Estimated by a model fitted to DFT

Crystal	Space group	System	Functional	Remark	(−/2−) charge transition level above the VBM [eV]
monoclinic HfO2	P2_1/c	Nb on the Hf site complexed with W on the Hf site	ML-DFT-HSE06	shallow levels aren't counted	5.1